Approximate values from a learned model for real and hypothetical materials

With ML-r²SCAN+rVV10, we obtain for Fm-3m CaS(100) on Im-3 IrAs3(110), fit 3 (remark: this method failed a lab check) a work of separation of 0.72 J/m². With ML-r²SCAN+rVV10, we obtain for P2_1/m ZrSe3 (001)/P2_1 HfZrO4 (001) [ferroelectric hafnia (100)] (remark: this method failed a lab check) a work of separation of 0.38 J/m². With ML-r²SCAN+rVV10, we obtain for I4_1/a SrZnF4 (112)/P6_3/mmc SrIn2P2 (0001) (remark: this method failed a lab check) a work of separation of 1.02 J/m². With ML-r²SCAN+rVV10, we obtain for Fm-3m Ni (111)/R3m GeTe (11-20) (remark: this method failed a lab check) a work of separation of 2.14 J/m². Calculations on Cmc21 Ca3Ti2O7(100) on P-4m2 CdZnTe2(100) [zincblende (110)] with ML-r²SCAN+rVV10 (remark: this method failed a lab check) yield a work of separation of 0.42 J/m². With ML-r²SCAN+rVV10, we obtain for Fm-3m GeTe (111)/Cc Cu2GeS3 (010) (remark: this method failed a lab check) a work of separation of 0.58 J/m². With ML-r²SCAN+rVV10, we obtain for P-4m2 InGaP2 (100) [zincblende (110)]/F-43m CdSe (111)A (remark: this method failed a lab check) a work of separation of 0.70 J/m². Calculations on Pm-3m FeRh (110)/P2_1/c Co2Al9 (101) with ML-r²SCAN+rVV10 (remark: this method failed a lab check) yield a work of separation of 3.81 J/m².